{"compound": "Ga4NiSc", "space_group": "Cmcm", "method": "ML-r2SCAN", "reflectance (dip in reflectance) [%]": 58.0}
{"compound": "PtMnCaGe2", "space_group": "Fmm2", "method": "ML-r2SCAN", "reflectance (dip in reflectance) [%]": 43.1}